Estimated by a model fitted to DFT

LaCuO3 (01-12)/ZnAs2 (100) stack | estimated r2SCAN+rVV10 (remark: this method failed a lab check: work of separation) | ideal work of separation (W_sep): 2.27 J/m2
P4/mmm MnPd(001) on P6/mmm ZrB2(11-20) | estimated r2SCAN+rVV10 | ideal work of separation (W_sep): 3.97 J/m2
Pnma TlAgTe(100) on R-3 MgTiO3(01-12) | estimated r2SCAN+rVV10 | ideal work of separation (W_sep): 0.49 J/m2
R-3m Ba3As2O8(0001) on R-3m MgB9N(0001) | estimated r2SCAN+rVV10 | ideal work of separation (W_sep): 0.79 J/m2
ScNi2 (100)/TeO2 (100) stack | estimated r2SCAN+rVV10 (remark: this method failed a lab check: work of separation) | ideal work of separation (W_sep): 4.16 J/m2
film of Pb (001) on HfO2 (101) (tetragonal zirconia type) | estimated r2SCAN+rVV10 (remark: this method failed a lab check: a work of adhesion's change between two substrates) | separation work: 0.44 J/m2
ZnF2 (110)/Rb2O (110) stack | estimated r2SCAN+rVV10 | ideal work of separation (W_sep): 1.3 J/m2
Pm-3m PrHg(111) on Pm-3m NbRh3(100) | estimated r2SCAN+rVV10 | ideal work of separation (W_sep): 3.33 J/m2
Pt (111)/KLaS2 (10-11) stack | estimated r2SCAN+rVV10 (remark: this method failed a lab check: work of separation) | ideal work of separation (W_sep): 1.29 J/m2
Mo3Ge (111)/Ca3SiO (110) stack | estimated r2SCAN+rVV10 (remark: this method failed a lab check: work of separation) | ideal work of separation (W_sep): 1.99 J/m2
IrSi (010)/YMg (111) stack | estimated r2SCAN+rVV10 | ideal work of separation (W_sep): 3.31 J/m2
HfRu (110)/Pt2Si (100) stack | estimated r2SCAN+rVV10 | ideal work of separation (W_sep): 4.13 J/m2
P-421m BaSe3(100) on Fd-3m C(111) | estimated r2SCAN+rVV10 | ideal work of separation (W_sep): 1.42 J/m2
P6222 TaGe2(10-10) on P-6m2 ZrTe(11-20) | estimated r2SCAN+rVV10 | ideal work of separation (W_sep): 2.15 J/m2
Ba3P4 (010)/CaSnF6 (01-12) stack | estimated r2SCAN+rVV10 | ideal work of separation (W_sep): 0.85 J/m2
I-4 ZnIn2Se4(100) on F-43m BeTe(110) | estimated r2SCAN+rVV10 | ideal work of separation (W_sep): 0.43 J/m2
film of W (110) on Ta-terminated aluminium diboride-structured TaB2 (0001) | estimated r2SCAN+rVV10 (remark: this method has passed no lab check, and failed one on pairs that react) | separation work: 5.9 J/m2
Mo2GaC (0001)/Sr2PdO3 (001) stack | estimated r2SCAN+rVV10 (remark: this method failed a lab check: work of separation) | ideal work of separation (W_sep): 1.74 J/m2
VNi3 (112)/Li (100) stack | estimated r2SCAN+rVV10 | ideal work of separation (W_sep): 2.23 J/m2
Zr3Si (100)/LaSn3 (100) stack | estimated r2SCAN+rVV10 | ideal work of separation (W_sep): 2.66 J/m2
CoAl(110) on V2C(111) (ζ-Fe2N structure) | estimated r2SCAN+rVV10 (remark: this method has passed no lab check, and failed one on pairs that react) | separation work: 3.38 J/m2
YSe (100)/AlInAs2 (100) [zincblende (110)] stack | estimated r2SCAN+rVV10 (remark: this method failed a lab check: work of separation) | ideal work of separation (W_sep): 1.09 J/m2
SnO2 (100)/Sr2Ta2O7 (010) stack | estimated r2SCAN+rVV10 | ideal work of separation (W_sep): 0.6 J/m2
Pd3Sn (111)/NiS (11-20) stack | estimated r2SCAN+rVV10 | ideal work of separation (W_sep): 1.69 J/m2
NdS (100)/NbSi2 (0001) stack | estimated r2SCAN+rVV10 | ideal work of separation (W_sep): 1.87 J/m2
Pb(001) on HfGeO4(001) (scheelite structure) | estimated r2SCAN+rVV10 (remark: this method failed a lab check: a work of adhesion's change between two substrates) | separation work: 0.44 J/m2
Pt (111)/CuInS2 (103) stack | estimated r2SCAN+rVV10 (remark: this method failed a lab check: work of separation) | ideal work of separation (W_sep): 2.35 J/m2
HfSiS (001)/W5Si3 (100) stack | estimated r2SCAN+rVV10 | ideal work of separation (W_sep): 1.31 J/m2
Sr2Nb2O7 (010)/ilmenite-type CaSnO3 (10-14) stack | estimated r2SCAN+rVV10 | ideal work of separation (W_sep): 1.21 J/m2
film of Sr (111) on calcium hexaboride-structured YB6 (111) | estimated r2SCAN+rVV10 (remark: this method has passed no lab check, and failed one on pairs that react) | separation work: 1.32 J/m2
I4/mmm Pt2Si(100) on P4/nmm CuMnAs(001) | estimated r2SCAN+rVV10 | ideal work of separation (W_sep): 3.32 J/m2
SrSn (111)/ScGe2 (021) stack | estimated r2SCAN+rVV10 | ideal work of separation (W_sep): 1.45 J/m2